We study Pr3WBr3O6, whose ML-estimated effective mass of electrons is 7.7 m₀. We study Ga₅AgS₈, whose ML-estimated effective mass of electrons is 0.33 m₀. We study CeAlN₂, whose ML-estimated effective mass of electrons is 0.9 m₀.